tetragonal Ba<sub>3</sub>S<sub>2</sub>Si<sub>4</sub> (I4/mcm) by ML-r2SCAN+rVV10 → formation enthalpy -1.16 eV per atom
Ag16AsB15O32 (I-4) by ML-r2SCANh → formation enthalpy -1.59 eV per atom
triclinic Bi<sub>2</sub>Ca<sub>3</sub>O<sub>12</sub>SrTa<sub>2</sub> (P1) by ML-DFT-r2SCAN → formation enthalpy -2.81 eV per atom
monoclinic B<sub>2</sub>O<sub>6</sub>RhSc (C2/c) by ML-DFT-r2SCAN → formation enthalpy -2.47 eV per atom
trigonal CoCuGe<sub>2</sub> (P-3m1) by ML-DFT-r2SCAN → formation enthalpy 0.03 eV per atom
monoclinic AgK<sub>3</sub>Se<sub>6</sub>U<sub>2</sub> (C2/m) by ML-r2SCAN+rVV10 → formation enthalpy -1.41 eV per atom
trigonal AsBaKS<sub>3</sub> (P-3) by ML-r2SCAN+D3 → formation enthalpy -1.36 eV per atom
RbBe4O5 (Immm) by ML-r2SCAN+rVV10 → formation enthalpy -2.57 eV per atom